| crystal | space group | method | distance to the next valence band [eV] |
|---|---|---|---|
| RhP3O9 | Cc, No. 9 | ML-DFT (r2SCAN) | 0.007 |
| CsSiHSe3 | C2/m, No. 12 | ML-r2SCAN+rVV10 | 0.080 |
| Mg8In8O19 | Cm, No. 8 | ML-DFT (r2SCAN) | 1.316 |
| KYGe2O6 | C2/c, No. 15 | ML-DFT (r2SCAN) | 0.016 |
| RbAg2YBr6 | R3 | ML-r2SCAN+rVV10 | 0.004 |
| Sr3InAs3 | Pnma, No. 62 | ML-r2SCAN+rVV10 | 0.002 |
| Ca2TiO4 | P21/c | ML-DFT (r2SCAN) | 0.001 |
| InMoO4(O2) | P21/c, No. 14 | ML-r2SCAN+rVV10 | 0.002 |
| KSrBr2Cl | Cmcm, No. 63 | ML-r2SCAN+rVV10 | 0.020 |
| SrBe2P2 | P-3m1, No. 164 | ML-DFT (r2SCAN) | 0.000 |
| KRb3Ti2Si12O30 | Fdd2, No. 43 | ML-DFT (r2SCAN) | 0.000 |
| SrTiSiO5 | C2/c | ML-DFT (r2SCAN) | 0.021 |
| ScAl9In3N13 | P3m1, No. 156 | ML-DFT (r2SCAN) | 0.002 |
| K3Sn(HCl2)Cl6 | C2/c, No. 15 | ML-DFT (r2SCAN) | 0.007 |
| Be6Al2O9 | P-31m, No. 162 | ML-DFT (r2SCAN) | 0.004 |
| Mn3(C4O4)2(OH)2 | C2/m, No. 12 | ML-r2SCAN+rVV10 | 0.091 |